Approximate values from a learned model for materials that may not exist (not calculations).

Calculations on CuAsO$_3$ [Pnna] with ML-r2SCAN yield a vibrational Helmholtz energy A$_{vib}$ at 100 K of 63.6 meV/atom.